lanthanum(III) sulfide (100) (space group C2/m) by ML-r²SCAN -> ionization potential 5.93 eV
MgGa2SiP4 (010) (space group Pmn21) by ML-r²SCAN+rVV10 -> ionization potential 5.60 eV
Sr6WO6F6 (space group R-3), (0001) surface by ML-r²SCAN+rVV10 -> ionization potential 5.63 eV
Ge2ON2 (401) (space group C2/m) by ML-r²SCAN -> ionization potential 6.58 eV
NaClS (010) (space group Cmcm) by ML-r²SCAN -> ionization potential 5.81 eV
BiNbMo4O16 (001) (space group Pma2) by ML-r²SCAN -> ionization potential 8.25 eV
KCuHfTe3 (10-2) (space group P21/m) by ML-r²SCAN+rVV10 -> ionization potential 3.34 eV
BeHgGe2As4 (100) (space group I-4) by ML-r²SCAN -> ionization potential 5.01 eV
CsLiHfSe3 (011) (space group Cmcm) by ML-r²SCAN+rVV10 -> ionization potential 4.88 eV
Ca3Tl4GeSe4S2 (10-1) (space group Pc) by ML-r²SCAN+D4 -> ionization potential 4.44 eV
β-sodium tetrahydroborate (110) (space group P42/nmc) by ML-r²SCAN -> ionization potential 7.32 eV
CaNb2N4 (210) (space group Pnma) by ML-r²SCAN -> ionization potential 4.93 eV